Surrogate-model predictions for real and hypothetical materials (not first-principles results).

film of LaB₆(111) [Pm3̄m] on ZnS(0001)A [P6₃mc] [4H polytype] | ML-r2SCAN+rVV10 (remark: this method failed a lab check) | work of separation (WoS): 0.93 J/m²
A15 Mo, Ti at infinite dilution | ML-r²SCAN | heat of solution with respect to the pure elemental solute: -0.58 eV
Pd(111)/single-layer MoTe₂ | ML-r2SCAN+rVV10 with HSE06 band edges (remark: this method failed a lab check) | n-type Schottky barrier: 0.87 eV
trigonal InGeSe₃ (P3̄1m), F_{Se} center, under the most favorable growth conditions for the defect | ML-r2SCAN+rVV10 with HSE06 band edges (remark: further charges may be stable) | E_form (E_F at midgap): 0.65 eV
orthorhombic Au₃KGe₂(001) surface (Cmcm) | ML-r²SCAN | surface energy: 0.54 J/m²
orthorhombic Cu₁₇SrBa₄As₉ (Cmmm) | ML-r2SCAN+rVV10 | shear elastic modulus: 34.3 GPa
AuAsTeO6 (P-31c) | ML-r²SCAN | plasma energy: 0.74 eV
monoclinic Pt₇TiHf₈Sr₈O₄₀ (C2/c) | ML-HSE (remark: without LO-TO splitting) | highest phonon wavenumber at q = 0 (without LO–TO splitting): 786 cm⁻¹
tetragonal Au₄Pd₃Th (P4mm) | ML-r²SCAN | room-temperature resistivity: 16.2 μΩ-cm
tetragonal CuPr₂BaO₅ (P4/mbm) | ML-r²SCAN (remark: without LO-TO splitting) | highest phonon wavenumber at q = 0 (without LO–TO splitting): 637 cm⁻¹
glassy Au₅Se₉₅ | ML-r2SCAN+rVV10 (remark: a learned potential made the glass) | gravimetric density: 4.42 g/cm3
rhombohedral AgCsCl₂(112̄0) surface (R3m), from the bulk band edges | ML-HSE | E_vac − E_VBM: 6.14 eV
glassy Ga₀.₆₆Al₀.₂₃Sr₀.₁₁O₀.₆₇₈N₀.₅₁₁ | ML-r2SCAN with HSE06's shift (remark: a learned potential made the glass; this method failed a lab check) | estimated Tauc bandgap E_g: 3.08 eV
triclinic W₃Rh₃AlTi (P1) | ML-r²SCAN | shear elastic modulus: 116 GPa
glassy 54.5HfO₂·31.8TiO₂·8Al₂O₃·5.7B₂O₃ | ML-r2SCAN+rVV10 (remark: a learned potential made the glass) | gravimetric density: 6.64 g/cm3
tetragonal Ti₇Sb₁₃(100) surface (P4/mmm) | ML-r²SCAN | surface energy: 0.78 J/m²
triclinic LiAg₇P₈O₂₈ (P1) | ML-r²SCAN | shear elastic modulus: 29.7 GPa
crystalline W₃CuN₄/a-HfO₂ | ML-r²SCAN (remark: a learned potential made the glass) | rigid work of separation: 1.62 J/m²
half-Heusler SnPtHf | ML-HSE06 with spin-orbit coupling where it matters, averaged at 300 K | ⟨m_h*⟩ (HSE06): 0.59 m_e
interface between a-Er₀.₇Nd₀.₃O₀.₉₁N₀.₃₉ and single-layer WSe₂ | ML-r2SCAN with hybrid band edges (remark: a learned potential made the glass; this method failed a lab check; 4f levels left out) | electron barrier height: 2.16 eV
4H-SiC(0001) contacted by ScNi₂ | ML-r2SCAN with HSE06 band edges (remark: this method failed a lab check) | n-type Schottky barrier: 1.40 eV
monoclinic Sr₃BiC₂N₄F₅ (Cm), Vac_{F} migration, ion charge: -1, path: the easiest | ML-r2SCAN on a learned potential's paths | migration energy ΔE_m: 0.59 eV
triclinic HgLi₂GeTe₄ (P1) | ML-HSEsol | heat of formation: -0.52 eV atom⁻¹
monoclinic Ti₃CrLi₄S₈ (Cm), neutral Vac_{Li} center, Li-rich | ML-r2SCAN+rVV10 | ΔE_f: 1.96 eV
SrSnO₃/BaHf₀.₅Ti₀.₅O₃ heterojunction, strained to Ca₀.₅Pb₀.₅Sn₀.₅Ti₀.₅O₃ (001) | an ML model of a dielectric-dependent hybrid+SOC (remark: this method failed a lab check) | conduction band discontinuity ΔE_c (positive if higher in BaHf₀.₅Ti₀.₅O₃): 0.26 eV
glassy Si₀.₇₃P₀.₂₇O₁.₅N₀.₄₂₃ | ML-r²SCAN (remark: a learned potential made the glass) | DC dielectric constant: 4.77
triclinic AlCrTbNdO₆ (P1̄) | ML-HSE | optical dielectric constant: 4.23
orthorhombic PbPtCoSrI(130) surface (Cmcm) | ML-RPBE | adsorption energy of atomic hydrogen at the GGA-RPBE level: -0.18 eV
orthorhombic Li₃Na₂BO₄ (Pnnm) | ML-HSE | optical dielectric constant: 2.43
tetragonal Fe₃ZnNa₆Ge₄As₈ (P42₁2) | ML-r²SCAN | m_h*: 2.61 m_e
tetragonal TaSc₄Hf₂N₉(116) surface (I4/mmm) | ML-r²SCAN | workfunction: 4.20 eV
monoclinic Cr₇LuS₂O₁₀(310) surface (C2/m) | ML-r²SCAN | surface energy: 1.36 J/m²